Every entry in this file is a machine-learned estimate of what the listed functional would return, not a calculated or measured result. Some random noise has been added.

With exchange and correlation described by ML-predicted r2SCAN+rVV10, the relaxed separation work for the interface between Sn(100) and Mo2N(100) (anti-anatase structure) containing Cl at 1/3 monolayer coverage (remark: this method has passed no lab check, and failed one on pairs that react) is 1.0 J/m2.
The neutral complex binding energy obtained with ML-predicted HSE06 for the Nb interstitial and O at an interstitial site on neighbouring sites in Ge is 0.62 eV.
Modelling an interface holding 2.6e14 atoms/cm² of Cl between Ru(0001) and IrSi(011) (MnP structure) (remark: this method has passed no lab check, and failed one on pairs that react) with ML-predicted r2SCAN+rVV10, one finds that the relaxed separation work is about 1.66 J/m².
In the ML-predicted HSE06 description of Hf occupying one Mo site and a vacant S site on neighbouring sites in bulk 2H-MoS2, the neutral-state binding energy is 1.25 eV.
Question: For Sn(100) deposited over 6.2 atoms/nm² of B on B-ended aluminium diboride-type ZrB2(0001) (remark: not checked against measurements), what is the relaxed separation work (lower of the values for leaving the impurity on the film or on the substrate) in ML-predicted r2SCAN? Answer: about 0.8 J/m².
We consider the nearest-neighbour configuration of substitutional N on the O site and an interstitial vanadium atom in rutile GeO2, for which the ML-predicted HSE06 complex binding energy (sum of the two neutral formation energies minus that of the neutral pair) is 3.8 eV.
Result for SiGe, ordered as zinc blende (the real alloy is random) containing F on the Ge sublattice and the H_i defect as nearest neighbours, ML-predicted HSE06 level, neutral complex binding energy: 2.30 eV.
ML-predicted r2SCAN+rVV10 relaxed work of separation for a layer of Cu(111) on a substrate of Hf-ended HfB2(0001) (aluminium diboride structure) with Si at 0.54 monolayer coverage sandwiched between them (remark: this method has passed no lab check, and failed one on pairs that react): 2.83 J/m².
